Estimates, from a fitted model

Columns: ML-estimated static dielectric constant ε(0); ML-estimated shear modulus [GPa]
ordered Hf0.75Zr0.25O2 21 103
Nb2Ba5P2O15 14 37.6
FeRb4F7 6.5 14.7
MgYbO3 (P6_3cm) 15 74
NaGe3I7 19 7.8
ErPrO3 23 73
HfK2O3 10 27.4
ZrSrV2O8 14 35.9
Bi2B5F21 7.6 13.9
Sr2GdTaO6 28 71
SrHf0.35Ti0.65O3 (Pm-3m) 130 107
Li12K2Si4SeO18 6.8 39.4
ErBa3B3O9 11 39.3
Tl2NAsO4 14 11.7
NiMnO2 15 71
TbBrO 13 28.5